{"compound": "La2Zn15Ga2", "space_group": "R-3m", "method": "ML-r2SCAN", "CIELAB lightness L*": 86.6}
{"compound": "ZnRu4Si3", "space_group": "P4/mmm", "method": "ML-r2SCAN", "CIELAB lightness L*": 65.3}